Values estimated by a neural network for possibly hypothetical materials (not simulated directly):

## Rb2TcI6 [No. 225]
ML-HSE results
predicted bandgap energy: 1.66 eV